Values estimated by a neural network for possibly hypothetical materials (not first-principles results).

(0001)-oriented trigonal PbSiTeO6 surface (P312) by ML-r2SCAN+rVV10 → E_vac − E_VBM 5.67 eV
(0 1 0)-oriented monoclinic Ga7Al24ScN32 surface (Cc) by ML-r2SCAN+rVV10 → E_vac − E_VBM 5.54 eV
(0001)-oriented rhombohedral TaCu3TeS3 surface (R3m) by ML-r2SCAN → E_vac − E_VBM 4.76 eV
(1 0 0)-oriented orthorhombic V3In2MgNaO12 surface (Pmm2) by ML-PBEsol → E_vac − E_VBM 7.12 eV
InGa2AcS6 (P3c1), (01-12) surface by ML-r2SCAN → E_vac − E_VBM 5.99 eV
(1 1 0)-oriented cubic RhAgCs2Br6 surface (Fm-3m) by ML-r2SCAN → E_vac − E_VBM 6.06 eV
(0 3 1)-oriented orthorhombic AgLa3Sb2Te2 surface (I2_12_12_1) by ML-r2SCAN+rVV10 → E_vac − E_VBM 4.26 eV
(10-11)-oriented rhombohedral Ba2PbV2O8 surface (R-3m) by ML-PBEsol → E_vac − E_VBM 4.98 eV